Surrogate-model predictions (not first-principles results)

Formula; Space group; Functional; Hole mass [m_0]
chalcopyrite ZnSnSb2; -; ML-r²SCAN; 0.265
NaGa2AgO4; P21; ML-r2SCAN+U; 4.7
FeHfO3; Pnma, No. 62; ML-r2SCAN+U; 22.2
KBH4; F-43m, No. 216; ML-r²SCAN; 4.0
Hf2Pd2InP; I-42d; ML-r²SCAN; 0.92
K2Zn3Se4; Ibam, No. 72; ML-r²SCAN; 1.09
Tl3IrF6; P2_1/c, No. 14; ML-r²SCAN; 11.1
Rb2HgGeO4; I-4; ML-r²SCAN; 3.9